Q: What does ML-hybrid DFT (HSE06) give for VNb2O6 (#14)?
A: The high-frequency relative permittivity is 7.24.

Q: What does ML-hybrid DFT (HSE06) give for CsMg2Nb3O10 (#123)?
A: The high-frequency relative permittivity is 3.80.

Q: What does ML-hybrid DFT (HSE06) give for ICl (Cmcm)?
A: The high-frequency relative permittivity is 5.14.

Q: What does ML-r²SCAN and r²SCAN+rVV10 give for Hg2In2PaI6 (#12)?
A: The high-frequency relative permittivity is 5.38.

Task: estimate the ML-r²SCAN and r²SCAN+rVV10 result for Ta2Al3Tl6Bi3O17 (#24).
Answer: high-frequency relative permittivity 5.21

Task: estimate the ML-r²SCAN+rVV10 and HSE06 result for Fr6Cu3WCl15 (P212121).
Answer: high-frequency relative permittivity 3.17

Task: estimate the ML-r²SCAN and r²SCAN+rVV10 result for BaLaCuSe3 (#14).
Answer: high-frequency relative permittivity 6.78

Q: What does ML-HSEsol give for cadmium germanium diarsenide (CdGeAs2) (#62)?
A: The high-frequency relative permittivity is 13.0.